Within ML-hybrid DFT (HSE06), a Bi self-interstitial (Bi_{i}) in AlBi2BSe6 (Pc, #7) (remark: further charges may be stable) is found to have a transition level ε(1+/0) measured from the VBM of 1.59 eV.